Estimates, from a fitted model

ML-estimated bulk modulus B [GPa]:
Br0.97Cl0.03H4As4O6I | 20.2
KC₂N | 16.2
Sn₀.₂Pd₀.₈Te₂ | 63
BaV₆Cu₃IrO₂₁ | 66
FeMo₂WCS₉ | 47.2
In₇ScO₁₂ | 178
Nd₂GeCl₂ | 37.8
LaF₂ (lanthanum(II) fluoride) | 80
LiC₃ | 59
SrAs | 45.8
YAsSe₄ | 39.3
Ge₀.₈₆Al₀.₁₄O₁.₉₇₂H₀.₀₁₆ | 83
CsFe₄Sb₁₂ | 81
CsAg₃Ni₀.₀₆Rh₁.₉₄O₆ | 68
CsZnAg₂Cl₅ | 16.3
SrTe₀.₉₆S₀.₀₄ | 38.0